Surrogate-model predictions

Formula, Method, Remark, Work of separation [J/m²]
TiSi₂(010) (Cmcm)/cubic K₃AuO(100) interface, ML-predicted r2SCAN+rVV10, this method failed a lab check: work of separation, 1
orthorhombic ScSi(010)/cubic Al(100) interface, ML-predicted r2SCAN+rVV10, -, 1.9
hexagonal NbAu₂(101̄0)/cubic NbC(100) interface, ML-predicted r2SCAN+rVV10, -, 3.5
cubic Ir(110)/tetragonal Ta₃B₂(110) interface, ML-predicted r2SCAN+rVV10, -, 6
orthorhombic SrRuO₃(010)/hexagonal Tc(0001) interface, ML-predicted r2SCAN+rVV10, -, 4
monoclinic CoGe(110)/hexagonal Re(101̄1) interface, ML-predicted r2SCAN+rVV10, -, 4.5
cubic VIr₃(100)/hexagonal Hf₅Si₃(101̄0) interface, ML-predicted r2SCAN+rVV10, -, 6
Pm-3m HoRh(110) on Pm-3m Ni3Ge(111), ML-predicted r2SCAN+rVV10, -, 3.2